Estimates for ideal, clean interfaces

Q: What does ML-estimated r2SCAN+rVV10 give for PdTe(10-10) [P6$_3$/mmc] on top of Co$_2$MnGa(110) [Fm-3m]?
A: The W$_{sep}$ is 2.18 J m-2.

Task: estimate the ML-estimated r2SCAN+rVV10 result for Hf$_2$Ge(101) [I4/mcm] on top of Zr$_2$InN(0001) [P6$_3$/mmc].
Answer: W$_{sep}$ 3.2 J m-2

Q: What does ML-estimated r2SCAN+rVV10 give for Pnma Pt2Ge3(001) on P-3m1 La2O2S(0001) (remark: this method failed a lab check: work of separation)?
A: The W$_{sep}$ is 1.05 J m-2.

Task: estimate the ML-estimated r2SCAN+rVV10 result for Au(100) [Fm-3m] on top of HfGe$_2$(010) [Cmcm].
Answer: W$_{sep}$ 2.71 J m-2

Task: estimate the ML-estimated r2SCAN+rVV10 result for ScPt(110) [Pm-3m] on top of Cu$_2$GeTe$_3$(121) [Imm2].
Answer: W$_{sep}$ 1.74 J m-2

Q: What does ML-estimated r2SCAN+rVV10 give for Yb(110) [Fm-3m] on top of In$_4$Sn$_3$O$_{12}$(100) [P-1] (remark: this method failed a lab check: work of separation)?
A: The W$_{sep}$ is 3.06 J m-2.

Task: estimate the ML-estimated r2SCAN+rVV10 result for Cu(111) [Fm-3m] on top of BaHI(001) [P4/nmm] (remark: this method failed a lab check: work of separation).
Answer: W$_{sep}$ 0.43 J m-2

Task: estimate the ML-estimated r2SCAN+rVV10 result for Pm-3m SrTiO3(110) on P21/c Ba3P14(010).
Answer: W$_{sep}$ 0.9 J m-2